Estimates for ideal, clean interfaces

{"compound": "P63/mmc NiSb(10-10) on I4/mmm MoSi2(001)", "method": "surrogate r2SCAN+rVV10", "separation work [J/m^2]": 1.4}
{"compound": "RuS2(100) (Pa-3)/NaMgF3(101) (Pnma)", "method": "surrogate r2SCAN+rVV10", "separation work [J/m^2]": 0.61}
{"compound": "P-6m2 MoP(10-11) on I4/mmm WSi2(101)", "method": "surrogate r2SCAN+rVV10", "separation work [J/m^2]": 3.84}
{"compound": "MoGe2(001) (Pnma)/MgO(100) (Fm-3m)", "method": "surrogate r2SCAN+rVV10", "remark": "this method failed a lab check: work of separation", "separation work [J/m^2]": 0.94}
{"compound": "B6O(0001) (R-3m)/MgH2(101) (P4_2/mnm)", "method": "surrogate r2SCAN+rVV10", "separation work [J/m^2]": 3.18}
{"compound": "Pd3S(111) (Cmcm)/Nb(110) (Im-3m)", "method": "surrogate r2SCAN+rVV10", "separation work [J/m^2]": 4.12}
{"compound": "ZrTe5(021) (Cmcm)/CdTe(110) (F-43m)", "method": "surrogate r2SCAN+rVV10", "remark": "this method failed a lab check: work of separation", "separation work [J/m^2]": 0.19}
{"compound": "TbHg(100) (Pm-3m)/SrMoO4(001) (I4_1/a)", "method": "surrogate r2SCAN+rVV10", "remark": "this method failed a lab check: work of separation", "separation work [J/m^2]": 1.77}
{"compound": "NiMnSb(100) (F-43m)/Na2PtO2(010) (Immm)", "method": "surrogate r2SCAN+rVV10", "remark": "this method failed a lab check: work of separation", "separation work [J/m^2]": 1.43}
{"compound": "P63/mmc Zr(0001) on I41/amd ScVO4(101)", "method": "surrogate r2SCAN+rVV10", "remark": "this method failed a lab check: work of separation", "separation work [J/m^2]": 2.69}
{"compound": "P-6m2 MoP(10-11) on Fm-3m LaSb(100)", "method": "surrogate r2SCAN+rVV10", "separation work [J/m^2]": 1.9}
{"compound": "WC(10-10) (P-6m2)/PbBi2S4(001) (Pnma)", "method": "surrogate r2SCAN+rVV10", "remark": "this method failed a lab check: work of separation", "separation work [J/m^2]": 1.37}
{"compound": "Ta2C(0001) (P-3m1)/Pd3B(001) (Pnma)", "method": "surrogate r2SCAN+rVV10", "separation work [J/m^2]": 4.46}
{"compound": "R-3c CaCO3(0001) on R-3c Ga2O3(0001)", "method": "surrogate r2SCAN+rVV10", "separation work [J/m^2]": 1.18}
{"compound": "Fm-3m CoSi2(110) on Cmcm DyCl3(021)", "method": "surrogate r2SCAN+rVV10", "remark": "this method failed a lab check: work of separation", "separation work [J/m^2]": 0.45}
{"compound": "Pd(111) on a SiO2(110) (rutile structure) substrate", "method": "surrogate r2SCAN+rVV10", "remark": "this method failed a lab check: a work of adhesion's change between two substrates", "ideal work of separation (W_sep) [J/m^2]": 0.92}
{"compound": "NbTe2(20-1) (C2/m)/BaF2(110) (Fm-3m)", "method": "surrogate r2SCAN+rVV10", "remark": "this method failed a lab check: work of separation", "separation work [J/m^2]": 0.26}
{"compound": "Sn(100) on an In2O3(11−20) (corundum structure) substrate", "method": "surrogate r2SCAN+rVV10", "remark": "this method failed a lab check: a work of adhesion's change between two substrates", "ideal work of separation (W_sep) [J/m^2]": 0.92}
{"compound": "LaNi2(110) (Fd-3m)/LaPd3(110) (Pm-3m)", "method": "surrogate r2SCAN+rVV10", "separation work [J/m^2]": 3.06}
{"compound": "FeNi3(110) (Pm-3m)/Pt2B(0001) (P6_3/mmc)", "method": "surrogate r2SCAN+rVV10", "separation work [J/m^2]": 3.71}
{"compound": "ZrB12(100) (Fm-3m)/NbTe2(10-1) (C2/m)", "method": "surrogate r2SCAN+rVV10", "separation work [J/m^2]": 0.63}
{"compound": "P63/mmc Tc(0001) on F-43m InP(111)A", "method": "surrogate r2SCAN+rVV10", "remark": "this method failed a lab check: work of separation", "separation work [J/m^2]": 3.25}
{"compound": "CaCl2(010) (Pnnm)/CaO(100) (Fm-3m)", "method": "surrogate r2SCAN+rVV10", "separation work [J/m^2]": 0.27}
{"compound": "P3121 GeO2(10-10) on P-3m1 MgAl2C2(0001)", "method": "surrogate r2SCAN+rVV10", "separation work [J/m^2]": 2.5}
{"compound": "Fm-3m ThN(111) on P-3m1 PtSe2(0001)", "method": "surrogate r2SCAN+rVV10", "separation work [J/m^2]": 3.01}
{"compound": "Co(110) (Fm-3m)/Cu2CdSiTe4(110) (I-42m)", "method": "surrogate r2SCAN+rVV10", "remark": "this method failed a lab check: work of separation", "separation work [J/m^2]": 1.93}
{"compound": "RhTe(10-10) (P6_3/mmc)/Bi2MgO6(110) (P4_2/mnm)", "method": "surrogate r2SCAN+rVV10", "remark": "this method failed a lab check: work of separation", "separation work [J/m^2]": 1.35}
{"compound": "LaNi2(100) (Fd-3m)/TbMg(100) (Pm-3m)", "method": "surrogate r2SCAN+rVV10", "separation work [J/m^2]": 2.74}
{"compound": "Pm-3n Nb3Ge(100) on P-3m1 Ta2C(0001)", "method": "surrogate r2SCAN+rVV10", "separation work [J/m^2]": 4.9}
{"compound": "YNiSb(110) (F-43m)/CuGaSe2(110) (I-42d)", "method": "surrogate r2SCAN+rVV10", "separation work [J/m^2]": 1.41}
{"compound": "TiRu(100) (Pm-3m)/CdS(100) (F-43m)", "method": "surrogate r2SCAN+rVV10", "remark": "this method failed a lab check: work of separation", "separation work [J/m^2]": 2.73}
{"compound": "Mn3Ga(001) (I4/mmm)/Rh2P(100) (Fm-3m)", "method": "surrogate r2SCAN+rVV10", "separation work [J/m^2]": 5.32}